Machine-learning estimates, not calculations

Q: What does ML-estimated r2SCAN+rVV10 give for I4/mcm Ta2Si(101) on Fm-3m ScSe(100)?
A: The work of separation is 2.1 J/m^2.

Q: What does ML-estimated r2SCAN+rVV10 give for Cmcm calcium sulfate (100) on a P4_2/mmc platinum(II) sulfide (100) substrate?
A: The work of separation is 0.38 J/m^2.

Q: What does ML-estimated r2SCAN+rVV10 give for P4/nmm praseodymium oxychloride (001) on a F-43m boron phosphide (100) substrate?
A: The work of separation is 0.27 J/m^2.

Task: estimate the ML-estimated r2SCAN+rVV10 result for I4/mmm tungsten disilicide (110) on a P6_3/mmc chromium aluminum carbide (0001) substrate.
Answer: work of separation 5.27 J/m^2

Q: What does ML-estimated r2SCAN+rVV10 give for C2/m tantalum diarsenide (20-1) on an I4/mcm titanium diantimonide (101) substrate?
A: The work of separation is 1.77 J/m^2.

Q: What does ML-estimated r2SCAN+rVV10 give for P6/mmm aluminum diboride (10-11) on a P6_3/mmc dysprosium(0001) substrate?
A: The work of separation is 3.35 J/m^2.

Q: What does ML-estimated r2SCAN+rVV10 give for Cmce cobalt digermanide (110) on an I-42d zinc tin phosphide (101) substrate (remark: this method failed a lab check: work of separation)?
A: The work of separation is 2.14 J/m^2.

Task: estimate the ML-estimated r2SCAN+rVV10 result for Im-3m W(110) on I41/amd YSi2(001).
Answer: work of separation 3.94 J/m^2

Q: What does ML-estimated r2SCAN+rVV10 give for Pm-3m MgPd(110) on a R-3 Pd20Te7(11-20) substrate?
A: The work of separation is 2.33 J/m^2.

Q: What does ML-estimated r2SCAN+rVV10 give for Pm-3m HfRu(110) on P63/mmc BaAgSb(10-10) (remark: this method failed a lab check: work of separation)?
A: The work of separation is 1.48 J/m^2.

Q: What does ML-estimated r2SCAN+rVV10 give for Pm-3m ScF3(110) on P4/nmm PrOCl(001)?
A: The work of separation is 0.68 J/m^2.

Task: estimate the ML-estimated r2SCAN+rVV10 result for Fd-3m ZrMo2(110) on P-6m2 MoP(10-10).
Answer: work of separation 4.24 J/m^2

Task: estimate the ML-estimated r2SCAN+rVV10 result for Fm-3m platinum(111) on an Imm2 SrSi6N8(100) substrate (remark: this method failed a lab check: work of separation).
Answer: work of separation 2.46 J/m^2

Q: What does ML-estimated r2SCAN+rVV10 give for Pm-3m NdZn(100) on a Pnma ZrPtGe(100) substrate?
A: The work of separation is 3.18 J/m^2.

Task: estimate the ML-estimated r2SCAN+rVV10 result for Fm-3m scandium antimonide (100) on a P6_3/mmc PtSb(10-10) substrate.
Answer: work of separation 0.73 J/m^2

Q: What does ML-estimated r2SCAN+rVV10 give for Im-3m molybdenum(111) on a Pmn2_1 Cu2MgSiSe4(010) substrate (remark: this method failed a lab check: work of separation)?
A: The work of separation is 2.21 J/m^2.